Surrogate-model predictions

| Crystal | System | Functional | Binding energy of the complex (energy cost of separating the pair) for Fe_{Si}′ + La_{Hf}′ → (Fe_{Si}-La_{Hf})′′ [eV] |
|---|---|---|---|
| hafnon (HfO₄Si) | Fe_{Si}-La_{Hf} complex | ML-estimated DFT-HSE06 | -0.2 |